Estimates for ideal, clean interfaces

{"compound": "Sb2Te(0001) [P-3m1]/NbB2(10-11) [P6/mmm]", "method": "surrogate r2SCAN+rVV10", "work of separation [J/m²]": 0.89}
{"compound": "R-3m SrZrN2(10-14) on R-3m BaSiF6(11-20)", "method": "surrogate r2SCAN+rVV10", "work of separation [J/m²]": 0.58}
{"compound": "Ti4O5(001) [I4/m]/Ag(100) [Fm-3m]", "method": "surrogate r2SCAN+rVV10", "work of separation [J/m²]": 1.5}
{"compound": "Ni3Se2(01-12) [R32]/NbP(101) [I41md]", "method": "surrogate r2SCAN+rVV10", "work of separation [J/m²]": 2.7}
{"compound": "YSi(010) [Cmcm]/W2C(010) [Pbcn]", "method": "surrogate r2SCAN+rVV10", "work of separation [J/m²]": 2.97}
{"compound": "ErMg(100) [Pm-3m]/InP(100) [F-43m]", "method": "surrogate r2SCAN+rVV10", "remark": "this method failed a lab check: work of separation", "work of separation [J/m²]": 3.13}
{"compound": "YB6(110) [Pm-3m]/SnO2(100) [P42/mnm]", "method": "surrogate r2SCAN+rVV10", "remark": "this method failed a lab check: work of separation", "work of separation [J/m²]": 2.3}
{"compound": "Pm-3m NiAl(110) on P63/mmc Pt2Si3(0001)", "method": "surrogate r2SCAN+rVV10", "work of separation [J/m²]": 2.69}
{"compound": "Ra(110) [Im-3m]/PtAs2(110) [Pa-3]", "method": "surrogate r2SCAN+rVV10", "remark": "this method failed a lab check: work of separation", "work of separation [J/m²]": 2.12}
{"compound": "YNi2(111) [Fd-3m]/MoS2(0001) [R3m]", "method": "surrogate r2SCAN+rVV10", "remark": "this method failed a lab check: work of separation", "work of separation [J/m²]": 1.84}
{"compound": "Pm-3m TiRe(110) on I4/m Hf5Te4(100)", "method": "surrogate r2SCAN+rVV10", "work of separation [J/m²]": 2.16}
{"compound": "BeSe(111)A [F-43m]/K2S3(110) [Cmc21]", "method": "surrogate r2SCAN+rVV10", "work of separation [J/m²]": 0.55}